# Predictions of a model fitted to DFT for possibly hypothetical materials (not calculations)

Calculations on RbMgF3 [Pm-3m] with ML-r2SCAN yield an average electron effective mass of 0.49 m0.
With ML-r2SCAN+rVV10 with HSE06 band edges, we obtain for fcc Au (100)/orthorhombic Ge2ON2 (110) (remark: this method failed a lab check) a Schottky barrier Φn of 2.35 eV.
Calculations on a (001)-oriented tetragonal GaAuYCa surface [P4mm, tetragonal] with ML-r2SCAN yield a surface energy γ of 1.01 J m⁻².
With ML-HSE06, we obtain for a (10-17)-oriented rhombohedral TeO2 surface [R-3m, rhombohedral] (from the bulk band edges) an ionization potential (IP) of 6.22 eV.
Calculations on B30.3Al14.3O32.7N22.7 glass with ML-r2SCAN with HSE06's shift (remark: a learned potential made the glass; this method failed a lab check) yield a predicted optical gap E_opt from Tauc extrapolation of 5.11 eV.
Calculations on BaLaZnRuO6 [P1] with ML-r2SCAN yield a valence-band hole effective mass of 4.8 m0.
Calculations on a (100)-oriented monoclinic SrGe3S4 surface [P2_1/m, monoclinic] with ML-r2SCAN+rVV10 yield an ionization potential (IP) of 5.11 eV.
Calculations on a (100)-oriented triclinic Ru16Ni8Ge23Si surface [P1, triclinic] with ML-RPBE yield a RPBE ΔE_ads(*H) of -0.18 eV.